CaGaSnH [P3m1] by ML-r2SCAN meta-GGA → bulk modulus 46.9 GPa